Within ML-HSE06, on the structure from r2SCAN+rVV10, MoRuS4 (space group No. 58) is found to have a high-frequency dielectric constant (HSE06) of 11.8.
Within ML-HSE06, LiCdWF8 (space group No. 82) is found to have an electronic dielectric constant of 2.31.
Within ML-HSE06, In2WTe4 (space group No. 164) is found to have an electronic dielectric constant of 10.6.
Within ML-HSE06, BaSr2GaO4F (space group R3) is found to have an electronic dielectric constant of 3.21.
Within ML-r²SCAN, RaSiO3 (space group No. 194) is found to have an electronic contribution to the dielectric constant from r2SCAN of 3.49.
RbLiTiO3 (space group No. 63) was studied in ML-r²SCAN, where its electronic contribution to the dielectric constant from r2SCAN equals 3.43.
Na4BeScSi4O12Cl (space group I-4) was studied in ML-HSE06, where its electronic dielectric constant equals 2.36.
Zr2TiV6O12 (space group No. 25) was studied in ML-HSE06, where its electronic dielectric constant equals 6.16.
RbLiB2N2H10 (space group P-1) was studied in ML-r²SCAN, where its electronic dielectric constant equals 2.34.
Sr2MgTe3 (space group No. 71) was studied in ML-r2SCAN and r2SCAN+rVV10, where its electronic dielectric constant equals 6.17.
C22H12N2O2S (space group No. 2) was studied in ML-r²SCAN, where its electronic dielectric constant equals 3.69.
RbNaMgBr3H (space group No. 40) was studied in ML-r²SCAN, where its electronic contribution to the dielectric constant from r2SCAN equals 2.77.
Within ML-HSE06, SrMgF4 (space group No. 5) is found to have an electronic dielectric constant of 2.01.
Within ML-HSE06, Sr2Si5N8 (space group No. 9) is found to have an electronic dielectric constant of 4.08.
Within ML-r²SCAN, KNaLiAs (space group No. 14) is found to have an electronic contribution to the dielectric constant from r2SCAN of 6.00.
Within ML-r2SCAN and r2SCAN+rVV10, CsTmZnTe3 (space group Cmcm) is found to have an electronic dielectric constant of 6.11.
GaSbTe2S (space group R3m) was studied in ML-r2SCAN and r2SCAN+rVV10, where its electronic dielectric constant equals 15.0.
Gd3Tl2GeCO10 (space group No. 2) was studied in ML-r²SCAN, where its electronic dielectric constant equals 4.28.
CNSOF5 (space group P-1) was studied in ML-r²SCAN, where its electronic contribution to the dielectric constant from r2SCAN equals 2.04.
CeTh6HfO16 (space group R-3m) was studied in ML-r²SCAN, where its electronic contribution to the dielectric constant from r2SCAN equals 4.95.
Ga4Ge3O12 (space group No. 52) was studied in ML-HSE06, on the structure from r2SCAN, where its high-frequency dielectric constant (HSE06) equals 3.38.
Y2Li3RhS6 (space group No. 12) was studied in ML-r²SCAN, where its electronic dielectric constant equals 6.67.
Within ML-r²SCAN, LuPm2O4I (space group No. 123) is found to have an electronic dielectric constant of 4.46.
Within ML-r²SCAN, ScZn9CrHg7PbS20 (space group P1) is found to have an electronic dielectric constant of 7.28.
Li2Y3In5O14 (space group No. 148) was studied in ML-r²SCAN, where its electronic dielectric constant equals 4.05.
Si3Ru2S10 (space group Imm2) was studied in ML-r²SCAN, where its electronic contribution to the dielectric constant from r2SCAN equals 7.74.
Within ML-r²SCAN, Li4SiAs3C2N6 (space group No. 1) is found to have an electronic dielectric constant of 4.69.
CsNaGeO3 (space group No. 33) was studied in ML-r²SCAN, where its electronic dielectric constant equals 2.82.
Within ML-r²SCAN, ScAl(BO3)2 (space group No. 15) is found to have an electronic contribution to the dielectric constant from r2SCAN of 3.52.
Within ML-HSE06, Cs2NpPu2Se6 (space group No. 15) is found to have an electronic dielectric constant of 5.52.
Sr27O26Te (space group No. 225) was studied in ML-HSE06, where its electronic dielectric constant equals 3.40.
Within ML-HSE06, Cs3LiP2O7 (space group No. 20) is found to have an electronic dielectric constant of 2.43.